crystal	space group	case	method	remark	result
interface of AlP₀.₅₆₂₅As₀.₄₃₇₅ with GaSb₀.₃₁₂₅As₀.₆₈₇₅, (001) orientation, at the in-plane lattice constant of InAs	-	-	ML-HSE06 + spin-orbit coupling	this method failed a lab check	hole barrier from the first layer into the second -0.76 eV
Sn₂Zn₂AsP₃	C2	-	ML-HSE06 with spin-orbit coupling where it matters, over all directions	-	electron effective mass 0.103 m_e
AgMg(110) in contact with Ta₂O₅(100)	-	-	ML-r2SCAN+rVV10	this method failed a lab check	work of separation 1.03 J/m²
yttrium gallium oxide Y₃Ga₅O₁₂	Ia3̄d	H interstitial defect	an ML model of the study of a defect (r2SCAN, against HSE06's band edges)	further charges may be stable	defect's formation energy in mid-gap, under the growth that favours it 0.61 eV
CrGe₃O₆	R3	-	ML-r2SCAN+U	-	estimated band gap 2.18 eV
K₂₄Te₃As₄N₂	P1̄	-	ML-HSE	-	estimated band gap 0.87 eV
Ibam SiS2(100) on Cmcm BaPd(010)	-	-	ML-r2SCAN+rVV10	this method failed a lab check	work of separation 0.53 J/m²
Cu₃Au(111) in contact with TaB(101)	-	-	ML-r2SCAN+rVV10	this method failed a lab check	work of separation 3.36 J/m²
calcium sulfide CaS	Pm3̄m	(110)-oriented surface, from the bulk band edges	ML-r²SCAN	-	ionization potential 4.26 eV
Cu(001) in contact with MgAl₂O₄(001)	-	-	ML-r2SCAN+rVV10 with HSE06 band edges	-	electron barrier 3.08 eV
SrIn6V4O20	P-1	-	ML-r²SCAN	without LO-TO splitting	highest zone-center phonon 933 cm-1
a-SiSrOxNy (Si:Sr = 74:26, O:N = 92:8)	-	-	ML-HSE	a learned potential made the glass	estimated gap with tail states 4.74 eV
SrMgSn	P63/mmc	-	ML-r²SCAN	-	resistivity at 300 K 66 μΩ cm
lithium magnesium arsenide LiMgAs	P4/nmm	neutral vacancy on the Mg sublattice, at the Mg-rich extreme	ML-r²SCAN	-	formation energy 3.15 eV
lanthanum molybdenum oxide La₂MoO₆	I4₁/acd	substitutional F impurity at the O site	ML-HSE	further charges may be stable	transition level above valence band (+1/0) 3.14 eV
ZnLiPO₄	Imma	-	ML-r²SCAN	-	mean lattice thermal conductivity with one isotope of each element at 300 K by the Boltzmann equation in r2SCAN 5.7 W/(m K)